Q: What does ML-r²SCAN give for the (105) surface of LiTa3N5 (I4/mmm)?
A: The work function is 3.47 eV.

Task: estimate the ML-r2SCANh result for monoclinic Zn3Al2N4 (No. 15).
Answer: electronic permittivity 5.27

Task: estimate the ML-r2SCAN, quasi-harmonic to first order result for monoclinic Rb2TeO4 (rubidium tellurate) (No. 14).
Answer: mean linear thermal expansion at 300 K by r2SCAN 23.3 10⁻⁶/K

Task: estimate the ML-HSE06 result for rhombohedral Bi2PoTe2 (No. 166).
Answer: estimated band gap 0.67 eV